Properties predicted by machine learning for real and hypothetical materials (not first-principles results).

| Compound | Space group | System | Method | Energy of formation [eV] |
|---|---|---|---|---|
| Rb₄NaCd₃F₁₂ | Im3̄m | neutral missing Cd atom (VCd), Cd-rich | ML-r²SCAN | 6.59 |
| LaZnAsO | P4/nmm | neutral missing Zn atom (VZn), Zn-rich | ML-r²SCAN | 1.40 |
| Pr₆NiSb₂ | P6̄2m | neutral missing Ni atom (VNi), Ni-rich | ML-r²SCAN | 0.78 |
| HfScSn3AuO11 | P21 | neutral Au vacancy, Au-rich | ML-r²SCAN | 5.13 |
| LaIrSi | Pnma | neutral missing La atom (VLa), La-rich | ML-r²SCAN | 2.97 |
| Y₆O₅F₈ | P2₁/c | neutral missing O atom (VO), O-rich | ML-r²SCAN | 6.81 |
| AgAuTeS3 | P21/c | neutral S vacancy, S-rich | ML-r²SCAN+rVV10 | 1.05 |
| Be₂CdCaS₄ | I4̄2m | neutral missing S atom (VS), S-rich | ML-r²SCAN | 3.06 |
| V₆B₅ | P3₁12 | neutral missing vanadium atom (Va_V), V-rich | ML-r²SCAN | 4.09 |
| NbZr₆N₈ | Fm3̄m | neutral missing N atom (VN), N-rich | ML-r²SCAN | 3.18 |
| Mo3Ga | Pm-3n | neutral Ga vacancy, Ga-rich | ML-r²SCAN | 3.66 |
| Co2PtIrAl4 | R-3m | neutral Ir vacancy, Ir-rich | ML-r²SCAN | 2.60 |
| Nd₂YMgO | P4/mmm | neutral missing Nd atom (VNd), Nd-rich | ML-r²SCAN | 1.71 |
| Pr₂PtSnO₇ | Imma | neutral missing O atom (VO), O-rich | ML-PBEsol | 2.86 |
| C₆H₈CdN₁₀O₄ | C2/c | neutral missing O atom (VO), O-rich | ML-HSE06 | 2.62 |
| VOBiB₂ | Pmmn | neutral missing Bi atom (Va_Bi), Bi-rich | ML-r²SCAN | 1.06 |
| SrCdS₂ | P4̄m2 | neutral missing S atom (VS), S-rich | ML-r²SCAN | 3.10 |
| Ni₂RhSe₄ | Fd3̄m | neutral missing Se atom (VSe), Se-rich | ML-r²SCAN | 2.04 |
| ScHfPt₆ | P4/mmm | neutral missing Pt atom (VPt), Pt-rich | ML-r²SCAN | 1.93 |
| CuTlI₄ | I4̄ | neutral missing I atom (VI), I-rich | ML-r²SCAN+rVV10 | 1.17 |
| TeMg2In | Fm-3m | neutral Mg vacancy, Mg-rich | ML-r²SCAN | -0.24 |
| MnSbS | P2₁3 | neutral missing S atom (VS), S-rich | ML-r²SCAN | 2.19 |
| Al₂ZnGa₆GeSe₁₄ | P2₁2₁2₁ | neutral missing Se atom (VSe), Se-rich | ML-r²SCAN+rVV10 | 2.12 |
| Ta₃LiN | Cmcm | neutral missing N atom (VN), N-rich | ML-r²SCAN | 3.80 |
| Zr5Ga2B3 | R-3m | neutral Zr vacancy, Zr-rich | ML-r²SCAN | 4.55 |
| SrPdO₂ | Pmna | neutral missing O atom (VO), O-rich | ML-r²SCAN | 3.22 |
| AsON | I2₁2₁2₁ | neutral missing N atom (VN), N-rich | ML-r²SCAN | 1.37 |
| VAs₂ | C2/m | neutral missing vanadium atom (Va_V), V-rich | ML-r²SCAN | 3.69 |
| Cs₂B₃SN₃ | P321 | neutral missing N atom (VN), N-rich | ML-r²SCAN | 7.34 |
| CaTiSi₂O₇ | Cmcm | neutral missing O atom (VO), O-rich | ML-r²SCAN | 5.67 |
| Ba₂PtInO₆ | R3̄m | neutral missing O atom (VO), O-rich | ML-r²SCAN | 1.45 |
| LaPdSbO | P4/nmm | neutral missing O atom (VO), O-rich | ML-r²SCAN | 5.73 |